{"compound": "PuBr3-type DyCl3(001) with a CsCl-type PrHg(100) overlayer", "method": "ML-r2SCAN+rVV10 with HSE06 band edges", "remark": "this method failed a lab check; 4f levels left out", "n-SBH [eV]": 0.26}
{"compound": "K2ZnNb2O7", "space_group": "#4", "system": "temperature: 300", "method": "ML-r2SCAN+rVV10", "isotropic average of the lattice thermal conductivity tensor at room temperature without isotopic disorder (phonon Boltzmann equation, r2SCAN meta-GGA) [W/mK]": 1.93}